{"compound": "TmLu3Al8", "space_group": "Pmmm", "method": "ML-DFT (r2SCAN)", "plasma energy in r2SCAN [eV]": 4.73}
{"compound": "Al1 Nb1 Ru1", "space_group": "Amm2", "method": "ML-DFT (r2SCAN)", "plasma frequency [eV]": 2.56}
{"compound": "Al4 Ir1 Li1 Ni1", "space_group": "R3", "method": "ML-DFT (r2SCAN)", "plasma frequency [eV]": 3.38}
{"compound": "Al1 Rh2 Sn2", "space_group": "I-4m2", "method": "ML-DFT (r2SCAN)", "plasma frequency [eV]": 4.62}
{"compound": "Hf1 Nb4 Pt5", "space_group": "P4/mmm", "method": "ML-DFT (r2SCAN)", "plasma frequency [eV]": 5.89}
{"compound": "Br2 F3 Nb6 O20 Ti9", "space_group": "P4mm", "method": "ML-r2SCAN+rVV10", "plasma frequency [eV]": 1.44}
{"compound": "BaAl3Cr3InNi12", "space_group": "Pmmn", "method": "ML-DFT (r2SCAN)", "plasma frequency [eV]": 1.93}
{"compound": "Bi1 Co8 Ga1", "space_group": "I4/mmm", "method": "ML-DFT (r2SCAN)", "plasma frequency [eV]": 4.52}
{"compound": "Mo1 Ta1 W2", "space_group": "F-43m", "method": "ML-DFT (r2SCAN)", "plasma frequency [eV]": 7.02}
{"compound": "BaY2Cu9", "space_group": "P-1", "method": "ML-DFT (r2SCAN)", "plasma frequency [eV]": 3.38}
{"compound": "Pd9Ga2Sn", "space_group": "P4/mmm", "method": "ML-DFT (r2SCAN)", "plasma frequency [eV]": 3.90}
{"compound": "Nb1 Pt1 Se4", "space_group": "P2/m", "method": "ML-r2SCAN+rVV10", "plasma frequency [eV]": 2.78}
{"compound": "AuSn4SeS2", "space_group": "P2/m", "method": "ML-DFT (r2SCAN)", "plasma frequency [eV]": 4.60}
{"compound": "Au2 Pt1", "space_group": "I4/mmm", "method": "ML-DFT (r2SCAN)", "plasma frequency [eV]": 7.11}
{"compound": "Ag2 Au10 Bi6 Ni3 Sn3", "space_group": "P-3m1", "method": "ML-DFT (r2SCAN)", "plasma frequency [eV]": 4.80}
{"compound": "Hf4 In1 Pt4 Sn3", "space_group": "P-43m", "method": "ML-DFT (r2SCAN)", "plasma frequency [eV]": 2.89}